Machine-learning estimates, not calculations

ZnO, Mn_Zn-Cl_O by estimated HSE06 (remark: shallow levels aren't counted) → charge-state transition level (2+/+) referenced to the VBM 0.28 eV
4H-SiC (P63mc), Be on Si's site next to Pt on Si's site by ML-predicted HSE06 → binding energy (energy released on pairing) for neutral defects 1.13 eV
Ge, Vac_Ge-Be_Ge by estimated HSE06 (remark: shallow levels aren't counted) → charge-state transition level (0/-) referenced to the VBM 0.08 eV
ZnSe, vacancy-assisted diffusion of substitutional Sn on Zn sites, q=0 by estimated r²SCAN → migration barrier 1.61 eV
zinc-blende SiGe, F_i-S_Ge, an ordered alloy by estimated HSE06 → binding energy (energy released on pairing) for Fermi level in the middle of the gap 1.23 eV
GaP, Sn_Ga-O_P by surrogate HSE06 → binding energy (energy released on pairing) for (O_P-Sn_Ga)[0] from O_P[-] + Sn_Ga[+] 1.34 eV
cubic In2O3, Co_i-F_O by ML-estimated HSE06 → binding energy (energy released on pairing) for (F_O-Co_i)[2+] from F_O[+] + Co_i[+] -0.33 eV
wurtzite AlN (P63mc), Br on N's site next to a vacancy of N by estimated HSE06 → binding energy (energy released on pairing) for (Br_N-Vac_N)[-] from Br_N[0] + Vac_N[-] 1.74 eV
cuprite Cu2O (Pn-3m, no. 224), interstitial Ta diffusion, q=+3 by surrogate HSE06 → migration barrier 1 eV
rhombohedral YOF (R-3m, no. 166), interstitial I diffusion, q=+1 by ML-predicted HSE06 → migration barrier 1.4 eV
Si, Li_i-Cl_i by ML-predicted HSE06 → binding energy (energy released on pairing) for (Cl_i-Li_i)[0] from Cl_i[0] + Li_i[+] + e⁻ 0.68 eV
baddeleyite-type HfO2, Ni_i-As_O by ML-predicted HSE06 (remark: shallow levels aren't counted) → charge-state transition level (0/-) referenced to the VBM 3.52 eV